Rough figures, taken from calculations and perturbed at random

At the approximate HSE06 level, Zr on Hf's site next to interstitial Cu in monoclinic HfO2 (P21/c) shows a complex binding energy (Zr_Hf⁰ + Cuᵢ¹⁻ -> (Zr_Hf-Cuᵢ)¹⁻, positive if bound) of 0.07 eV.